Machine-learning estimates, not calculations

At the surrogate r2SCAN+rVV10 level, I41/a BaWO4(001) on a C2/m Gd3BiO3(100) substrate shows a work of separation W_sep of 1 J m-2.